These calculated values have been blurred a little, so none is exact

With approximate HSE06 hybrid DFT, we obtain for the (N(O) + H(i)) complex in monoclinic ZrO2 a binding energy E_b (neutral defects, positive means attraction) of 4.32 eV. With approximate HSE06 hybrid DFT, we obtain for the (Si(Hf) + O(i)) complex in monoclinic HfO2 (space group P21/c, monoclinic) a binding energy E_b ((Si(Hf)–O(i))[2+] from Si(Hf)[0] + O(i)[2+], positive means attraction) of 0.61 eV. Calculations on the (Ge(Si) + v(Si)) complex in Si with approximate HSE06 hybrid DFT yield a charge-state transition level (1+/0) referenced to the VBM of 0.55 eV. With approximate HSE06 hybrid DFT, we obtain for the (N(C) + O(C)) complex in 4H-SiC a charge-state transition level (1+/1-) referenced to the VBM of 2.32 eV.